Properties predicted by machine learning for materials that may not exist (not first-principles results):

compound	space group	method	interband ε2 (1 eV)
Hf2ZrCo9	R-3m	ML-r2SCAN meta-GGA	48.4